Surrogate-model predictions

Q: What does ML-predicted HSE06 give for O on C's site next to interstitial Na in C [Fd-3m]?
A: The Eb ((O_C-Na_i)^{0} from O_C^{-1} + Na_i^{+1}, energy cost of separating the pair) is 3.3 eV.

Q: What does ML-predicted HSE06 give for C on S's site next to interstitial vanadium (V, which isn't a vacancy) in 2H-MoS2 [P63/mmc]?
A: The Eb ((C_S-vanadium_i)^{0} from C_S^{-1} + vanadium_i^{+1}, energy cost of separating the pair) is 2.22 eV.

Task: estimate the ML-HSE06 result for the O-Lu pair (O_i–Lu_Hf) in monoclinic hafnium dioxide (remark: shallow levels aren't counted).
Answer: (0/−1) acceptor level below the conduction band 4.47 eV

Task: estimate the ML-HSE06 result for the Mg-Be pair (Mg_In–Be_In) in bixbyite indium sesquioxide [Ia-3, No. 206].
Answer: Eb ((Be_In-Mg_In)^{-2} from Be_In^{-1} + Mg_In^{-1}, energy cost of separating the pair) -0.33 eV

Q: What does ML-predicted HSE06 give for the Li-B pair (Li_Si–B_Si) in low quartz (silicon dioxide) (remark: shallow levels aren't counted)?
A: The (−1/−2) double acceptor level below the conduction band is 4.2 eV.

Q: What does ML-HSE06 give for the Zr-Re pair (Zr_Ga–Re_Ga) in gallium(III) nitride?
A: The Eb ((Re_Ga-Zr_Ga)^{+2} from Re_Ga^{+1} + Zr_Ga^{+1}, energy cost of separating the pair) is -0.21 eV.

Task: estimate the ML-HSE06 result for the vacancy-Y pair (V_O–Y_Cu) in cuprite dicopper oxide.
Answer: Eb (Fermi level at the valence band maximum, energy cost of separating the pair) 0.23 eV

Task: estimate the surrogate HSE06 result for the Ga-Ga pair (Ga_N–Ga_B) in h-boron nitride [P63/mmc, No. 194].
Answer: Eb (Fermi level in the middle of the gap, energy cost of separating the pair) 1.33 eV

Task: estimate the estimated r2SCAN result for B interstitial migration in aluminum arsenide (charge state +3).
Answer: migration barrier 0.79 eV

Q: What does surrogate HSE06 give for an Ag-vacancy complex (V_Si–Ag_Si) in silicon?
A: The Eb ((Ag_Si-V_Si)^{-2} from Ag_Si^{-1} + V_Si^{-1}, energy cost of separating the pair) is 3.02 eV.

Task: estimate the surrogate HSE06 result for Be on Si's site next to Sb on Hf's site in HfSiO4 [I41/amd].
Answer: Eb ((Be_Si-Sb_Hf)^{+1} from Be_Si^{0} + Sb_Hf^{+1}, energy cost of separating the pair) 0.42 eV

Task: estimate the surrogate HSE06 result for the K-In pair (K_Zr–In_Zr) in HZO [Pc, No. 7] (an ordered alloy) (remark: shallow levels aren't counted).
Answer: (−2/−4) transition level above the valence band 2.05 eV

Q: What does surrogate HSE06 give for the Cl-Ag pair (Cl_i–Ag_Si) in 4H-silicon carbide?
A: The Eb ((Ag_Si-Cl_i)^{-1} from Ag_Si^{-2} + Cl_i^{+1}, energy cost of separating the pair) is 1.78 eV.

Task: estimate the surrogate HSE06 result for the Co-Ga pair (Co_i–Ga_Ge) in germanium.
Answer: Eb (Fermi level at the valence band maximum, energy cost of separating the pair) 0.42 eV

Q: What does ML-estimated HSE06 give for the Mn-Sc pair (Mn_i–Sc_In) in indium(III) phosphide (remark: shallow levels aren't counted)?
A: The (+2/+1) double donor level above the valence band is 0.49 eV.

Q: What does ML-HSE06 give for Ba on Zn's site next to Si on Ga's site in InGaZnO4 [P2/m] (an ordered alloy)?
A: The Eb (neutral defects, energy cost of separating the pair) is 0.26 eV.

Q: What does surrogate HSE06 give for the Zn-Lu pair (Zn_Si–Lu_Si) in β-silicon nitride?
A: The Eb ((Lu_Si-Zn_Si)^{0} from Lu_Si^{0} + Zn_Si^{0}, energy cost of separating the pair) is 0.91 eV.

Q: What does ML-estimated HSE06 give for Ge on Si's site next to Ni on Zr's site in ZrSiO4 [I41/amd] (remark: shallow levels aren't counted)?
A: The (0/−1) acceptor level above the valence band is 1.5 eV.

Task: estimate the estimated HSE06 result for the Mg-F pair (Mg_Sn–F_O) in tetragonal stannous oxide.
Answer: Eb ((F_O-Mg_Sn)^{+1} from F_O^{+1} + Mg_Sn^{0}, energy cost of separating the pair) 0.22 eV

Q: What does estimated HSE06 give for the F-As pair (F_i–As_Ga) in β-gallia [C2/m, No. 12]?
A: The Eb ((As_Ga-F_i)^{-1} from As_Ga^{0} + F_i^{-1}, energy cost of separating the pair) is 0.31 eV.

Q: What does ML-HSE06 give for the Si-Ga pair (Si_Al–Ga_La) in rhombohedral lanthanum aluminum oxide [R-3c, No. 167]?
A: The Eb ((Ga_La-Si_Al)^{+2} from Ga_La^{+1} + Si_Al^{+1}, energy cost of separating the pair) is 0.04 eV.

Q: What does ML-HSE06 give for Ba on Zr's site next to Se on O's site in monoclinic ZrO2 [P21/c]?
A: The Eb ((Ba_Zr-Se_O)^{-2} from Ba_Zr^{-2} + Se_O^{0}, energy cost of separating the pair) is 0.55 eV.

Task: estimate the surrogate HSE06 result for the N-Cl pair (N_i–Cl_i) in magnesia.
Answer: Eb ((Cl_i-N_i)^{+2} from Cl_i^{+1} + N_i^{+1}, energy cost of separating the pair) 0.73 eV

Q: What does ML-HSE06 give for the Mg-Ag pair (Mg_Ga–Ag_Ga) in gallium(III) arsenide?
A: The Eb ((Ag_Ga-Mg_Ga)^{0} from Ag_Ga^{0} + Mg_Ga^{-1} + h⁺, energy cost of separating the pair) is 0.19 eV.

Q: What does ML-HSE06 give for the Cu-As pair (Cu_i–As_Te) in cadmium telluride?
A: The Eb ((As_Te-Cu_i)^{0} from As_Te^{-1} + Cu_i^{+1}, energy cost of separating the pair) is 0.6 eV.

Task: estimate the ML-predicted HSE06 result for the O-C pair (O_Te–C_Zn) in zinc telluride.
Answer: Eb (neutral defects, energy cost of separating the pair) 0.65 eV

Q: What does ML-HSE06 give for the Cu-C pair (Cu_Al–C_Al) in corundum (aluminium oxide) (remark: shallow levels aren't counted)?
A: The (−3/−5) transition level below the conduction band is 1.45 eV.

Task: estimate the ML-HSE06 result for the Ni-Hf pair (Ni_i–Hf_Al) in aluminum nitride (remark: shallow levels aren't counted).
Answer: (+3/+2) triple donor level above the valence band 0.41 eV

Task: estimate the ML-predicted r2SCAN result for diffusion of Co-site Si via Co vacancies in hcp cobalt.
Answer: migration barrier 0.75 eV

Q: What does ML-r2SCAN give for Hf interstitial migration in rhombohedral lithium tantalate (charge state +4)?
A: The migration barrier is 3.59 eV.

Task: estimate the ML-predicted HSE06 result for Ge on Ga's site next to Nb on In's site in CuAu-I ordered InGaAs2 [P-4m2] (an ordered alloy).
Answer: Eb ((Ge_Ga-Nb_In)^{+3} from Ge_Ga^{+1} + Nb_In^{+2}, energy cost of separating the pair) -0.51 eV

Task: estimate the ML-estimated HSE06 result for the Cu-Y pair (Cu_i–Y_Sn) in rutile stannic oxide.
Answer: Eb ((Y_Sn-Cu_i)^{0} from Y_Sn^{-1} + Cu_i^{+1}, energy cost of separating the pair) 0.83 eV